Predictions of a model fitted to DFT:

crystal  symmetry  functional  daylight through a 10 nm film [%]
tetragonal PdAg  P4/mnc, No. 128  ML-DFT-r2SCAN  30.4